Estimated by a model fitted to DFT

At the surrogate HSE06 level, a single Sn atom replacing Al adjacent to a vacancy left by a missing O atom in θ-Al2O3 (remark: shallow levels aren't counted) shows a position of the -1/-2 level above the VBM of 6.51 eV. At the estimated HSE06 level, the Nb_Zr-Te_O pair in monoclinic ZrO2 (space group P21/c) (remark: shallow levels aren't counted) shows a ε(0/-1) referenced to the valence band edge of 4.28 eV.